Machine-learning estimates, not calculations

ML-DFT-HSE06 run on alpha-Al2O3 [R-3c], interstitial nitrogen neighboring chlorine replacing oxygen (remark: shallow levels aren't counted) finished: (0/-2) level relative to the valence band maximum = 7.92 eV
ML-estimated DFT-HSE06 run on monoclinic ZrO2 [P2_1/c], interstitial cobalt neighboring germanium replacing zirconium (remark: shallow levels aren't counted) finished: (+1/-1) level relative to the valence band maximum = 3.52 eV
ML-DFT-HSE06 run on cubic Y2O3, interstitial potassium neighboring interstitial cobalt (remark: shallow levels aren't counted) finished: (+1/0) level relative to the valence band maximum = 4.8 eV
ML-predicted DFT-HSE06 run on monoclinic HfO2, tellurium replacing oxygen neighboring lutetium replacing hafnium (remark: shallow levels aren't counted) finished: (+1/-1) level relative to the valence band maximum = 2.3 eV